ML-r2SCAN meta-GGA gives the (303̄1) surface plane of CaMo₂C₃ (P6₃/mmc) an adsorption energy E_ads of O at the r2SCAN level of -1.9 eV.

an ML model of the study of adsorption in HSE06 (starting from r²SCAN's structures) predicts that the (101̄2) surface plane of Zr₂HfN₃ (P3̄m1) has a HSE06 adsorption energy of H of -0.5 eV.

ML-RPBE predicts that the (101) surface plane of Sc₅In₃Co₂SiNi₄Pd₃ (I4̄) has a ΔE_N (RPBE) of -1.0 eV.

an ML model of the study of adsorption in HSE06+D4 (starting from r²SCAN's structures) predicts that the (010) surface plane of Mo₃Co₃B₄ (Amm2) has an E_ads(F) from HSE06+D4 of -1.4 eV.

ML-RPBE gives the (102) surface plane of Sc₂RhPd (P4/mmm) a ΔE_O (RPBE) of -2.0 eV.

ML-r2SCAN meta-GGA predicts that the (103) surface of SrNbZnGe3 (I-42m) has an adsorption energy of NH₃ calculated with the r²SCAN functional of -1.0 eV.

ML-RPBE predicts that the (101̄0) surface plane of TiC (P6̄m2) has a CO adsorption energy (RPBE) of -1.5 eV.

ML-RPBE gives the (001) surface of Gd3Au3Ga8 (Immm) a ΔE_H (RPBE) of -0.1 eV.

an ML model of the study of adsorption in HSE06+D4 (starting from r²SCAN's structures) gives the (20-21) surface of CaPt3Cu2 (P6/mmm) an E_ads(O) from HSE06+D4 of 0.0 eV.

an ML model of the study of adsorption in HSE06 (starting from r²SCAN's structures) predicts that the (111) surface plane of FeNi₃Y₄ (Im3̄m) has a HSE06 adsorption energy of F of -2.7 eV.

ML-RPBE predicts that the (001) surface of Mg4Ta6Mo6Ga2C9 (C2/m) has a CO adsorption energy (RPBE) of -0.4 eV.

an ML model of the study of adsorption in HSE06+D4 (starting from r²SCAN's structures) gives the (0001) surface plane of Sc₃CIn₂ (P3̄m1) a CO adsorption energy (HSE06+D4) of -2.5 eV.

ML-BEEF-vdW, on RPBE's structures predicts that the (011̄2) surface plane of K₂CdO₂ (R32) has an adsorption energy ΔE_H calculated with the BEEF-vdW functional of -0.5 eV.

ML-RPBE gives the (101̄1) surface plane of MnAg₃Ga₄ (P3̄m1) a ΔE_N (RPBE) of 0.8 eV.

an ML model of the study of adsorption in HSE06+D4 (starting from r²SCAN's structures) predicts that the (100) surface plane of Mn₃Ga₃GeB₂ (Fmm2) has an E_ads(O) from HSE06+D4 of -0.3 eV.

ML-BEEF-vdW, on RPBE's structures predicts that the (001) surface plane of TmCrO₄Br (C2/m) has an adsorption energy ΔE_H calculated with the BEEF-vdW functional of -0.5 eV.